# Approximate values from a learned model for possibly hypothetical materials (not calculations)

Calculations on a rhenium trioxide contact on silicon(111) with ML-r²SCAN with HSE06 band edges (remark: this method failed a lab check) yield an electron barrier of 0.55 eV.
With ML-r²SCAN with HSE06 band edges, we obtain for a Sc3CoC4 contact on silicon(110), with segregated Ag (remark: this method failed a lab check) an electron barrier of 0.45 eV.
Calculations on ScNi2Ga on H-terminated diamond(110) with ML-r²SCAN with HSE06 band edges (remark: this method failed a lab check) yield an electron barrier of 4.75 eV.
Calculations on a Ni3Sn4 contact on β-Ga2O3(-201) with ML-r²SCAN with HSE06 band edges (remark: this method failed a lab check) yield an electron barrier of 0.70 eV.
Calculations on a V3Sn contact on F-terminated diamond(111) with ML-r²SCAN with HSE06 band edges (remark: this method failed a lab check) yield an electron barrier of 0.61 eV.
Calculations on a HfCo2 contact on aluminum antimonide (001) with ML-r²SCAN with HSE06 band edges (remark: this method failed a lab check) yield an electron barrier of 0.98 eV.
With ML-r²SCAN with HSE06 band edges, we obtain for TaNi2 on ZnSe(001) (remark: this method failed a lab check) an electron barrier of 1.35 eV.
Calculations on a Hf5Sn3 contact on N-terminated diamond(100) with ML-r²SCAN with HSE06 band edges (remark: this method failed a lab check) yield an electron barrier of 3.39 eV.
Calculations on a NbPt2 contact on germanium(111) with ML-r²SCAN with HSE06 band edges (remark: this method failed a lab check) yield an electron barrier of 0.66 eV.
With ML-r²SCAN with HSE06 band edges, we obtain for PtGe on GaN(000-1) (remark: this method failed a lab check) an electron barrier of 1.03 eV.
With ML-r²SCAN with HSE06 band edges, we obtain for NiSi on β-Ga2O3(-201) (remark: this method failed a lab check) an electron barrier of -0.04 eV.
Calculations on a platinum dialuminide contact on 6H-SiC(000-1) with ML-r²SCAN with HSE06 band edges (remark: this method failed a lab check) yield an electron barrier of 1.24 eV.
Calculations on a niobium-germanium contact on AlGaN2(0001) with ML-r²SCAN with HSE06 band edges (remark: this method failed a lab check) yield an electron barrier of 1.28 eV.
With ML-r²SCAN with HSE06 band edges, we obtain for an Er3Si5 contact on zinc oxide (10-10) (remark: this method failed a lab check; 4f levels left out) an electron barrier of -0.40 eV.
Calculations on a rhenium contact on silicon(100) with ML-r²SCAN with HSE06 band edges (remark: this method failed a lab check) yield an electron barrier of 0.52 eV.
With ML-r²SCAN with HSE06 band edges, we obtain for a lanthanum hexaboride contact on c-BN(001) (remark: this method failed a lab check) an electron barrier of 2.73 eV.